Values estimated by a neural network (not simulated directly):

GeLaO₇Sr₂Y [Pm, #6] by ML-r2SCAN, quasi-harmonic to first order → mean linear thermal expansion at 300 K by r2SCAN 9.4 10⁻⁶/K
GaCr4Se8 [Immm] by ML-r2SCAN, quasi-harmonic to first order → mean linear thermal expansion at 300 K by r2SCAN 10.7 10⁻⁶/K
Mo₂Nb₃Tc₂W₆ [P6₃mc, #186] by ML-r2SCAN → mean linear thermal expansion at 300 K 5.1 ppm/K
InH₃ (indium trihydride) [R-3c, #167] by ML-r2SCAN → mean linear thermal expansion at 300 K 21.4 ppm/K
La₂PdPtSb₂ [P3m1, #156] by ML-r2SCAN → mean linear thermal expansion at 300 K 10.9 ppm/K
B₅BeMg₂ [R-3m, #166] by ML-r2SCAN → mean linear thermal expansion at 300 K 9.2 ppm/K
AuPRh₂ [Pnma, #62] by ML-r2SCAN, quasi-harmonic to first order → mean linear thermal expansion at 300 K by r2SCAN 11.3 10⁻⁶/K
O₆RhSr₃Y [R-3c, #167] by ML-r2SCAN → mean linear thermal expansion at 300 K 11.1 ppm/K
Al₂CuTi [P4/mmm, #123] by ML-r2SCAN, quasi-harmonic to first order → mean linear thermal expansion at 300 K by r2SCAN 10.8 10⁻⁶/K
Os₂Rh₃S₁₀ [P42₁2, #90] by ML-r2SCAN+rVV10 → mean linear thermal expansion at 300 K 6.6 ppm/K
Ag₃AuIn₂O₂₄Se₆ [P-1, #2] by ML-r2SCAN, quasi-harmonic to first order → mean linear thermal expansion at 300 K by r2SCAN 12.7 10⁻⁶/K
Ga₂La₃Rh₆Sn₃Zn [P-3m1, #164] by ML-r2SCAN, quasi-harmonic to first order → mean linear thermal expansion at 300 K by r2SCAN 11.5 10⁻⁶/K
Fe₄LiN₄Na₃ [P6₃/mmc, #194] by ML-r2SCAN+rVV10, quasi-harmonic to first order → mean linear thermal expansion at 300 K by r2SCAN 15.5 10⁻⁶/K
Bi₆Ge₄NiPt₈Si₃ [P6₃mc, #186] by ML-r2SCAN, quasi-harmonic to first order → mean linear thermal expansion at 300 K by r2SCAN 10.2 10⁻⁶/K
GeO₆Sr₄ [R-3c, #167] by ML-r2SCAN → mean linear thermal expansion at 300 K 12.4 ppm/K
HfB₄ (hafnium tetraboride) [P4/mbm, #127] by ML-r2SCAN, quasi-harmonic to first order → mean linear thermal expansion at 300 K by r2SCAN 6.0 10⁻⁶/K
Zr2Pt3Si4 [Cmce] by ML-r2SCAN → mean linear thermal expansion at 300 K 8.7 ppm/K
NiPd2Te6 [C2/m] by ML-r2SCAN, quasi-harmonic to first order → mean linear thermal expansion at 300 K by r2SCAN 13.3 10⁻⁶/K
Be₂FeMoW₂ [Cmce, #64] by ML-r2SCAN, quasi-harmonic to first order → mean linear thermal expansion at 300 K by r2SCAN 6.3 10⁻⁶/K
Co₂CuO₄ [P4₃22, #95] by ML-r2SCAN, quasi-harmonic to first order → mean linear thermal expansion at 300 K by r2SCAN 6.7 10⁻⁶/K
Y₂SiO₅ (yttrium orthosilicate) [Pnma, #62] by ML-r2SCAN → mean linear thermal expansion at 300 K 5.9 ppm/K
MnSiV₆ [P4bm, #100] by ML-r2SCAN, quasi-harmonic to first order → mean linear thermal expansion at 300 K by r2SCAN 8.2 10⁻⁶/K
CuU₂ [I4/mmm, #139] by ML-r2SCAN, quasi-harmonic to first order → mean linear thermal expansion at 300 K by r2SCAN 11.7 10⁻⁶/K
Mg2GeSiP4 [I-4] by ML-r2SCAN, quasi-harmonic to first order → mean linear thermal expansion at 300 K by r2SCAN 4.4 10⁻⁶/K